Note: every value here is a machine-learned estimate of the named method's result; none was calculated or measured. Some random noise has been added.

The attachment energy (one extra neutral interstitial joining a neutral cluster, positive if bound) that estimated HSE06 assigns to interstitial Zr attached to a vacancy decorated with one Ga on adjacent substitutional sites in silicon is 3.0 eV.
The defect binding energy (pair and separate parts all uncharged, positive means bound) obtained with estimated HSE06 for Y on the Si sublattice as a nearest neighbour of the V_Ge defect in SiGe, ordered as zinc blende (the real alloy is random) is 2.95 eV.
Estimated r2SCAN | a single In atom replacing Si at the interface of Si(110) with an overlayer of GdSi (remark: an idealized interface) | dopant segregation energy (positive if the dopant prefers the semiconductor interior to every interface site) | -1.5 eV
Estimated r2SCAN | the Pb/Si(111) heterointerface hosting a substitutional Te atom (remark: an idealized interface) | solute segregation energy (energy with the dopant at its preferred interface site less that with it in the semiconductor) | -1.89 eV
For the segregation energy (best interface site versus semiconductor bulk, negative values favour pile-up) for an interstitial Mo atom placed at the Y-on-Si(111) interface (remark: an idealized interface), the estimated r2SCAN value is -1.33 eV.
